These calculated values have been blurred a little, so none is exact

wurtzite GaN (P63mc), As on N's site next to Zn on Ga's site by approximate HSE06 (remark: As_N–Zn_Ga can rearrange into a lower defect) -> E_bind (positive = bound) for As_N^• + Zn_Ga′ ⇌ (As_N–Zn_Ga)^× 0.93 eV
C (Fd-3m), Ge on C's site next to interstitial H by approximate HSE06 -> E_bind (positive = bound) for E_F at the CBM -0.39 eV
4H-SiC (P63mc), chlorine on the carbon site neighboring the carbon vacancy by approximate HSE06 (remark: Cl_C–v_C(+1) has rearranged away from the named sites) -> E_bind (positive = bound) for Cl_C^• + V_C^× ⇌ (Cl_C–V_C)^• 2.78 eV
rutile GeO2 (P42/mnm), gallium on the germanium site neighboring the hydrogen interstitial by approximate HSE06 -> E_bind (positive = bound) for neutral pair from neutral constituents 4.13 eV
fluorite CaF2, native fluorine interstitial neighboring a native fluorine interstitial by approximate HSE06 (remark: the host may rearrange around F_i(+1)) -> E_bind (positive = bound) for Fermi level at the host's own trapped hole's level 0.28 eV
BN (F-43m), magnesium on the boron site neighboring the boron vacancy by approximate HSE06 (remark: Mg_B–v_B can rearrange into a lower defect) -> E_bind (positive = bound) for E_F at midgap -0.16 eV
β-Si3N4 (P63/m), C on Si's site next to Hf on Si's site by approximate HSE06 -> E_bind (positive = bound) for C_Si′′ + Hf_Si′ ⇌ (C_Si–Hf_Si)′′′ 1.88 eV
monoclinic HfO2 (P21/c), C on O's site next to Ta on Hf's site by approximate HSE06 -> E_bind (positive = bound) for C_O′′ + Ta_Hf^× ⇌ (C_O–Ta_Hf)′′ 0.18 eV
α-quartz SiO2 (P3221), Ge on Si's site next to interstitial F by approximate HSE06 (remark: Ge_Si–F_i(+1) can rearrange into a lower defect; Ge_Si–F_i can rearrange into a lower defect; F_i(+1) can rearrange into a lower defect; F_i can rearrange into a lower defect) -> E_bind (positive = bound) for Ge_Si^× + F_i^• ⇌ (Ge_Si–F_i)^• 0 eV
hexagonal La2O3 (P-3m1), Ge on La's site next to a vacancy of La by approximate HSE06 (remark: Ge_La–v_La can rearrange into a lower defect) -> E_bind (positive = bound) for Ge_La^• + V_La′′′ ⇌ (Ge_La–V_La)′′ 0.92 eV
2H-MoS2 (P63/mmc), P on S's site next to a vacancy of Mo by approximate HSE06 (remark: P_S–v_Mo(0) can rearrange into a lower defect; P_S–v_Mo can rearrange into a lower defect) -> E_bind (positive = bound) for P_S′ + V_Mo^× + h⁺ ⇌ (P_S–V_Mo)^× 1.68 eV
α-Al2O3, calcium on the aluminum site neighboring zinc on the aluminum site by approximate HSE06 -> E_bind (positive = bound) for Ca_Al^× + Zn_Al^× ⇌ (Ca_Al–Zn_Al)^× 0.48 eV
wurtzite ZnO (P63mc), Cu on Zn's site next to Sn on Zn's site by approximate HSE06 -> E_bind (positive = bound) for Cu_Zn^× + Sn_Zn^• ⇌ (Cu_Zn–Sn_Zn)^• 0.7 eV
diamond-cubic Ge (Fd-3m), Sb on Ge's site next to a vacancy of Ge by approximate HSE06 -> E_bind (positive = bound) for Sb_Ge^• + V_Ge′′ ⇌ (Sb_Ge–V_Ge)′ 1.04 eV
wurtzite AlN, yttrium on the aluminum site neighboring the aluminum vacancy by approximate HSE06 (remark: Y_Al–v_Al can rearrange into a lower defect; v_Al can rearrange into a lower defect) -> E_bind (positive = bound) for Y_Al^× + V_Al′′′ ⇌ (Y_Al–V_Al)′′′ 0.33 eV
HfZrO4 (Pc), silicon on the hafnium site neighboring the oxygen vacancy, long-range-ordered alloy by approximate HSE06 -> E_bind (positive = bound) for Si_Hf′ + V_O^× ⇌ (Si_Hf–V_O)′ 0.24 eV